Predictions of a model fitted to DFT for known or invented materials:

tetragonal intermetallic Y2RhAu3Al4 (space group P-4m2) by ML-r²SCAN -> Θ_D 270 K
cubic intermetallic SrMgRh4 (space group F-43m) by ML-r²SCAN -> Θ_D 300 K
CoCrF4 (space group I4/mcm) by ML-r²SCAN -> Θ_D 434 K
orthorhombic intermetallic Sc3TiMn6Al3 (space group Imm2) by ML-r²SCAN -> Θ_D 473 K
tetragonal hafnium zirconium platinum antimonide Hf2ZrPt4Sb4 (space group I-42m) by ML-r²SCAN -> Θ_D 259 K
hexagonal V14H10Li2O6 (space group P6_3mc) by ML-r²SCAN+rVV10 -> Θ_D 594 K
orthorhombic lanthanum cobalt rhodium nitride La2CoRhN2 (space group Pmmm) by ML-r²SCAN -> Θ_D 353 K
Sr2Zn4GaTi3 (space group P-4m2) by ML-r²SCAN -> Θ_D 313 K
cubic ThTaN3 by ML-r²SCAN -> Θ_D 517 K
hexagonal intermetallic TiCrOs6 (space group P-6m2) by ML-r²SCAN -> Θ_D 415 K
hexagonal intermetallic Ba5In2Al3Sn (space group P-6m2) by ML-r²SCAN -> Θ_D 200 K
cubic intermetallic NbMn4Rh (space group F-43m) by ML-r²SCAN -> Θ_D 438 K
orthorhombic silver niobium oxide (AgNbO3) (space group Pnma) by ML-r²SCAN -> Θ_D 455 K
monoclinic intermetallic RhMgCu2 (space group C2/m) by ML-r²SCAN -> Θ_D 360 K
monoclinic intermetallic TiMgMnCo (space group C2/m) by ML-r²SCAN -> Θ_D 437 K
LaAuOS (space group Cmme) by ML-r²SCAN -> Θ_D 250 K
orthorhombic intermetallic Ta2Ag (space group Fmmm) by ML-r²SCAN -> Θ_D 254 K
orthorhombic intermetallic Y6IrZn5 (space group Cmmm) by ML-r²SCAN -> Θ_D 287 K
Au2FAl (space group P4/mmm) by ML-r²SCAN -> Θ_D 203 K
cubic Sc2Zn8AsPd4 (space group Im-3) by ML-r²SCAN -> Θ_D 265 K
Li7Ti7Nb5O30 (space group P3) by ML-r²SCAN+rVV10 -> Θ_D 598 K
tetragonal Hg2GeBi4S10 (space group P4_2/mbc) by ML-r²SCAN+rVV10 -> Θ_D 201 K
Ca2Cu5CoO8 (space group P-4m2) by ML-r²SCAN+U -> Θ_D 454 K
orthorhombic intermetallic Ba2ZnIn2Co (space group P222_1) by ML-r²SCAN -> Θ_D 177 K